Estimated by a model fitted to DFT

Formula, Symmetry, Case, Functional, Binding energy (positive if they attract) (between neutral defects) [eV]
wurtzite GaN, P63mc, In on Ga's site next to a vacancy of Ga, surrogate HSE06, 0.11